Estimated by a model fitted to DFT

| Compound | System | Functional | Remark | Result |
|---|---|---|---|---|
| 4H-SiC | nitrogen in place of one carbon atom beside gold substituting for carbon | ML-estimated HSE06 | shallow levels aren't counted | thermodynamic +1/0 level above the valence band 1.07 eV |
| α-Al2O3 | N substituting for O immediately neighbouring the F interstitial | ML-predicted HSE06 | shallow levels aren't counted | location of ε(+4/+3) above the valence band edge 0.35 eV |
| monoclinic ZrO2 | interstitial Co next to interstitial H | ML-estimated HSE06 | - | binding energy (positive if they attract) (between neutral defects) 1.67 eV |